Estimated by a model fitted to DFT

[estimated HSE06] monoclinic HfO2 (space group P21/c), complex of Mn at a Hf site and an extra, interstitial H atom: binding energy (positive if they attract) (Fermi level at the host's own trapped hole's level) = -0.39 eV
[surrogate HSE06] 4H-SiC, As_Si substitution next to an extra, interstitial copper atom: energy released by the reaction As_Si(+1) + Cu_i(-1) → As_Si–Cu_i(0) = 0.69 eV
[estimated HSE06] wurtzite GaN, single C atom replacing N immediately neighbouring the Co_i defect: binding energy associated with C_N(-1) + Co_i(+1) → C_N–Co_i(0) = 0.88 eV
[estimated HSE06] Si, W atom at an interstitial site [-1], diamond-cubic: migration barrier = 1.51 eV
[estimated HSE06] Al2O3, interstitial Ru atom in the +2 charge state, θ-phase: migration barrier = 1.45 eV
[estimated HSE06] Hf0.5Zr0.5O2 in hafnia's polar orthorhombic form, with Hf and Zr in alternate (001) planes, Mn interstitial next to an extra F atom between lattice sites (remark: shallow levels aren't counted): +4/+3 level, VBM-referenced = 0.85 eV